| Formula | Theory | Remark | Result |
|---|---|---|---|
| NaSbO₃/KTaO₃ heterojunction, (001) orientation, at the in-plane lattice constant of Sr₀.₅Pb₀.₅SnO₃ | an ML model of a dielectric-dependent hybrid with spin–orbit coupling | this method failed a lab check | Ec(KTaO₃) - Ec(NaSbO₃) 1.34 eV |
| LaScO₃/Sr₀.₅Pb₀.₅TiO₃ heterojunction, (001) orientation, at the in-plane lattice constant of SrGeO₃ | an ML model of a dielectric-dependent hybrid with spin–orbit coupling | this method failed a lab check | Ec(Sr₀.₅Pb₀.₅TiO₃) - Ec(LaScO₃) -2.64 eV |
| BaSnO₃/KTa₀.₅Nb₀.₅O₃ heterojunction, (001) orientation, at the in-plane lattice constant of PbHfO₃ | an ML model of a dielectric-dependent hybrid with spin–orbit coupling | this method failed a lab check | Ec(KTa₀.₅Nb₀.₅O₃) - Ec(BaSnO₃) 0.38 eV |
| β-(Al₀.₆₂₅Ga₀.₃₇₅)₂O₃/β-Al₀.₅In₀.₂₅Ga₁.₂₅O₃ heterojunction, (001) orientation, at the in-plane lattice constant of β-Ga₂O₃ | an ML model of a dielectric-dependent hybrid with spin–orbit coupling | this method failed a lab check | Ec(β-Al₀.₅In₀.₂₅Ga₁.₂₅O₃) - Ec(β-Al₁.₂₅Ga₀.₇₅O₃) -0.91 eV |
| β-In0.5Ga1.5O3/β-Al1.25Ga0.75O3 on β-Ga2O3(001) | an ML model of a dielectric-dependent hybrid with spin–orbit coupling | this method failed a lab check | Ec(β-Al₁.₂₅Ga₀.₇₅O₃) - Ec(β-In₀.₅Ga₁.₅O₃) 1.42 eV |
| LaInO₃/Sr₀.₅Pb₀.₅Hf₀.₇₅Ti₀.₂₅O₃ heterojunction, (001) orientation, at the in-plane lattice constant of KTaO₃ | an ML model of a dielectric-dependent hybrid with spin–orbit coupling | this method failed a lab check | Ec(Sr₀.₅Pb₀.₅Hf₀.₇₅Ti₀.₂₅O₃) - Ec(LaInO₃) -0.77 eV |
| NaTa₀.₂₅Nb₀.₇₅O₃/KTa₀.₅Nb₀.₅O₃ heterojunction, (001) orientation, at the in-plane lattice constant of Sr₀.₅Pb₀.₅Ti₀.₇₅Ge₀.₂₅O₃ | an ML model of a dielectric-dependent hybrid with spin–orbit coupling | this method failed a lab check | Ec(KTa₀.₅Nb₀.₅O₃) - Ec(NaTa₀.₂₅Nb₀.₇₅O₃) -0.19 eV |
| β-AlIn₀.₂₅Ga₀.₇₅O₃/β-Al₁.₅In₀.₂₅Ga₀.₂₅O₃ heterojunction, (010) orientation, at the in-plane lattice constant of β-Ga₂O₃ | an ML model of a dielectric-dependent hybrid with spin–orbit coupling | this method failed a lab check | Ec(β-Al₁.₅In₀.₂₅Ga₀.₂₅O₃) - Ec(β-AlIn₀.₂₅Ga₀.₇₅O₃) 0.35 eV |
| LaScO3/CaZr0.75Hf0.25O3 on PrScO3(001) | an ML model of a dielectric-dependent hybrid with spin–orbit coupling | this method failed a lab check | Ec(CaZr₀.₇₅Hf₀.₂₅O₃) - Ec(LaScO₃) -0.53 eV |
| β-Al0.5In0.25Ga1.25O3/β-Al1.5In0.25Ga0.25O3 on β-Al1.25In0.5Ga0.25O3(010) | an ML model of a dielectric-dependent hybrid with spin–orbit coupling | this method failed a lab check | Ec(β-Al₁.₅In₀.₂₅Ga₀.₂₅O₃) - Ec(β-Al₀.₅In₀.₂₅Ga₁.₂₅O₃) 0.73 eV |
| PbHf₀.₅Ti₀.₅O₃/Ba₀.₅Sr₀.₅Zr₀.₂₅Sn₀.₇₅O₃ heterojunction, (001) orientation, at the in-plane lattice constant of SrHf₀.₇₅Ti₀.₂₅O₃ | an ML model of a dielectric-dependent hybrid with spin–orbit coupling | this method failed a lab check | Ec(Ba₀.₅Sr₀.₅Zr₀.₂₅Sn₀.₇₅O₃) - Ec(PbHf₀.₅Ti₀.₅O₃) 0.59 eV |
| β-Al₁.₂₅In₀.₅Ga₀.₂₅O₃/β-AlIn₀.₅Ga₀.₅O₃ heterojunction, (010) orientation, at the in-plane lattice constant of β-Al₀.₇₅Ga₁.₂₅O₃ | an ML model of a dielectric-dependent hybrid with spin–orbit coupling | this method failed a lab check | Ec(β-AlIn₀.₅Ga₀.₅O₃) - Ec(β-Al₁.₂₅In₀.₅Ga₀.₂₅O₃) -0.39 eV |